Surrogate-model predictions

With estimated r²SCAN+rVV10, we obtain for the Ni₂B(112)–Ni(001) interface (remark: this method has passed no lab check, and failed one on pairs that react) a reversible work per unit area to separate the interface into two free surfaces of 4.43 J/m^2. With estimated r²SCAN+rVV10, we obtain for cubic Pd(100) with an orthorhombic TiSi(210) overlayer a work per unit area to separate the interface into two free surfaces of 4.23 J/m^2. With estimated r²SCAN+rVV10, we obtain for cubic Ge(111) with a cubic Pt(100) overlayer (remark: this method failed a lab check: work of separation) a work per unit area to separate the interface into two free surfaces of 3.45 J/m^2. With estimated r²SCAN+rVV10, we obtain for orthorhombic LiC(101) with a tetragonal In(001) overlayer (remark: this method failed a lab check: work of separation) a work per unit area to separate the interface into two free surfaces of 0.4 J/m^2. Calculations on orthorhombic Sr₂PdO₃(001) with a cubic ThO₂(111) overlayer with estimated r²SCAN+rVV10 yield a work per unit area to separate the interface into two free surfaces of 0.97 J/m^2. With estimated r²SCAN+rVV10, we obtain for tetragonal Ta₅Si₃(110) with a cubic PtIn₂(110) overlayer a work per unit area to separate the interface into two free surfaces of 3.15 J/m^2. With estimated r²SCAN+rVV10, we obtain for tetragonal Mo₃B₂(100) with a cubic RuAl(110) overlayer a work per unit area to separate the interface into two free surfaces of 4.72 J/m^2. Calculations on cubic SrTl(100) with a hexagonal Tb(0001) overlayer with estimated r²SCAN+rVV10 yield a work per unit area to separate the interface into two free surfaces of 2.31 J/m^2. With estimated r²SCAN+rVV10, we obtain for the NbB(010)–Ga(010) interface (remark: this method has passed no lab check, and failed one on pairs that react) a reversible work per unit area to separate the interface into two free surfaces of 3.35 J/m^2. Calculations on orthorhombic YGe₃(010) with a hexagonal CoSn(10-10) overlayer with estimated r²SCAN+rVV10 yield a work per unit area to separate the interface into two free surfaces of 2.91 J/m^2. Calculations on R-3c Ba3W2O9(11-20) on Pnnm RuAs2(010) with estimated r²SCAN+rVV10 yield a work per unit area to separate the interface into two free surfaces of 0.36 J/m^2. With estimated r²SCAN+rVV10, we obtain for tetragonal Zr₃GeO₈(001) with a rhombohedral PdCoO₂(01-15) overlayer (remark: this method failed a lab check: work of separation) a work per unit area to separate the interface into two free surfaces of 1.67 J/m^2. With estimated r²SCAN+rVV10, we obtain for Cmcm ScGe(001) on P4/mmm NbRu(110) a work per unit area to separate the interface into two free surfaces of 3.23 J/m^2. With estimated r²SCAN+rVV10, we obtain for tetragonal Bi₂MgO₆(100) with a cubic TiC(100) overlayer (remark: this method failed a lab check: work of separation) a work per unit area to separate the interface into two free surfaces of 3.37 J/m^2. With estimated r²SCAN+rVV10, we obtain for P63/mmc Ti3SiC2(0001) on R-3m KHoS2(0001) (remark: this method failed a lab check: work of separation) a work per unit area to separate the interface into two free surfaces of 0.43 J/m^2. With estimated r²SCAN+rVV10, we obtain for monoclinic Co₂Al₉(001) with a cubic Ir₃Ge₇(100) overlayer a work per unit area to separate the interface into two free surfaces of 2.63 J/m^2.